# Output of a DFT surrogate for materials that may not exist

Calculations on a Lu-on-Hf substitution (Lu_{Hf}) in ferroelectric orthorhombic HfO2 with ML-r2SCAN (remark: further charges may be stable) yield a trap level Et − Ev (0/+) of 0.47 eV.

With ML-r2SCAN+rVV10 with HSE06 band edges, we obtain for a N-on-S substitution (N_{S}) in Cs2Ni3S4 in P63/mmc, no. 194 (remark: further charges may be stable) a trap level Et − Ev (0/+) of 0.47 eV.